Machine-learning estimates, not calculations

P42/mnm MgSb2O6(001) on Immm Na2PtO2(001) by ML-r²SCAN+rVV10 => interfacial work of separation 1.57 J m-2
orthorhombic dinickel silicide (101) with a B2 LiTl(110) overlayer by ML-r²SCAN+rVV10 => interfacial work of separation 2.07 J m-2
Fm-3m YSe(100) on Pbam PbZrO3(001) by ML-r²SCAN+rVV10 (remark: this method failed a lab check: work of separation) => interfacial work of separation 1.96 J m-2
Fd-3m ZnAl2O4(110) on R-3m NaErS2(10-14) by ML-r²SCAN+rVV10 => interfacial work of separation 1.04 J m-2
AgMg(110) on KCl(110) (rock salt structure) by ML-r²SCAN+rVV10 (remark: this method failed a lab check: a work of adhesion's change between two substrates) => interfacial work of separation 0.37 J m-2
aluminum(001) coating on boron nitride (0001) (layered boron nitride type) by ML-r²SCAN+rVV10 (remark: this method failed its lab check) => interfacial work of separation 0.3 J m-2
orthorhombic ZrPtGe(101) with a tetragonal niobium phosphide (101) overlayer by ML-r²SCAN+rVV10 => interfacial work of separation 3.23 J m-2
quartz-type aluminum arsenate (10-12) with a scheelite hafnium germanate (001) overlayer by ML-r²SCAN+rVV10 => interfacial work of separation 1.67 J m-2
3C-Ag(111) with an orthorhombic BaAg2(011) overlayer by ML-r²SCAN+rVV10 => interfacial work of separation 1.46 J m-2
cubic potassium bromide (100) with a chalcopyrite-type CuPN2(101) overlayer by ML-r²SCAN+rVV10 => interfacial work of separation 0.8 J m-2
tetragonal Cr5B3(001) with a tetragonal Pd4Se(100) overlayer by ML-r²SCAN+rVV10 => interfacial work of separation 4.94 J m-2
tetragonal tantalum arsenide (103) with a face-centered cubic gold(100) overlayer by ML-r²SCAN+rVV10 => interfacial work of separation 1.77 J m-2
P-3m1 Ta2C(0001) on C2/m TaTe2(20-1) by ML-r²SCAN+rVV10 => interfacial work of separation 1.8 J m-2
cubic HoTl(110) with a cubic LaCd(111) overlayer by ML-r²SCAN+rVV10 => interfacial work of separation 1.84 J m-2
tetragonal Hf2Ge(101) with a tetragonal cobalt distannide (101) overlayer by ML-r²SCAN+rVV10 => interfacial work of separation 3.02 J m-2
Ce(001) on Zr-ended SrZrO3(010) (orthorhombic perovskite structure) by ML-r²SCAN+rVV10 (remark: this method failed a lab check: a work of adhesion's change between two substrates) => interfacial work of separation 1.76 J m-2
cubic boron arsenide (110) with a cubic TmAu(111) overlayer by ML-r²SCAN+rVV10 (remark: this method failed a lab check: work of separation) => interfacial work of separation 2.14 J m-2
tetragonal titanium aluminide (110) with a β-Co(111) overlayer by ML-r²SCAN+rVV10 => interfacial work of separation 4.08 J m-2
orthorhombic SrSn(001) with a tetragonal niobium tetratelluride (100) overlayer by ML-r²SCAN+rVV10 => interfacial work of separation 1.07 J m-2
orthorhombic RuGa2(001) with a rhombohedral bismuth(0001) overlayer by ML-r²SCAN+rVV10 (remark: this method failed a lab check: work of separation) => interfacial work of separation 1.48 J m-2
TiAl(101) on PdCoO2(01−12) (delafossite structure) by ML-r²SCAN+rVV10 (remark: this method has passed no lab check, and failed one on pairs that react) => interfacial work of separation 3.55 J m-2
fluorite-type PtIn2(111) with a cubic Cu3Au(110) overlayer by ML-r²SCAN+rVV10 => interfacial work of separation 2.33 J m-2
trigonal Ge2As2Te5(0001) with an orthorhombic Ba2ZnSb2(011) overlayer by ML-r²SCAN+rVV10 => interfacial work of separation 0.54 J m-2
C49 hafnium digermanide (001) with an orthorhombic Ti6Ge5(110) overlayer by ML-r²SCAN+rVV10 => interfacial work of separation 2.56 J m-2